Ba2YGaTe5 (P-1); ML-r2SCAN and r2SCAN+rVV10; εs: 14
BiRhF6 (R-3); ML-r²SCAN; εs: 9
isokite (CaMg(PO4)F); ML-r²SCAN; εs: 12
BiY3Te6 (R3m); ML-r2SCAN and r2SCAN+rVV10; εs: 23
AgScO2 (P-3m1); ML-r²SCAN; εs: 14
La2GeS5 (P21/c); ML-r²SCAN; εs: 16
Ir3InSn2Se8 (C2/m); ML-r2SCAN and r2SCAN+rVV10; εs: 20
MgGa2BC2N (C2/c); ML-r2SCANh; εs: 13
SnV2S6 (R3); ML-r2SCAN and r2SCAN+rVV10; εs: 23
GeN2 (Pa-3); ML-r²SCAN; εs: 15
Sr3P2 (strontium phosphide) (I-42d); ML-r²SCAN; εs: 19
ZnCa4O5 (Immm); ML-r2SCAN+U and HSE06; εs: 24
Ag2BiCuAl4O12 (P-1); ML-r²SCAN; εs: 17
cubic hafnium molybdate (P213); ML-r²SCAN; εs: 11
Ba3YB9O18 (P1); ML-HSE; εs: 8
C26H22N4O2 (P-1); ML-r2SCAN and r2SCAN+rVV10; εs: 4.1
AgCd2BS4 (Pmn21); ML-r²SCAN; εs: 10
Mg2CdAs2 (Pmma); ML-r²SCAN; εs: 23
CsLaVBO6 (P21); ML-HSE; εs: 11
Ti4Mn4Cd5Sn2O20 (P-1); ML-PBEsol+U; εs: 27
Li2MgGeO4 (Pmn21); ML-r2SCAN+U, with HSE06's ε∞; εs: 6.0
Rb3NbF8 (P63mc); ML-r²SCAN; εs: 7
Ba9Sr3Gd4Fe8O30 (P1); ML-r2SCAN+U, with HSE06's ε∞; εs: 23
Mg14NiMnO16 (P4/mmm); ML-r2SCAN and HSE06; εs: 10